Output of a DFT surrogate for known or invented materials (not calculations)

compound  space group  theory  plasma frequency ωp [eV]
hexagonal AsC2NbTa4  #187  ML-r2SCAN  4.2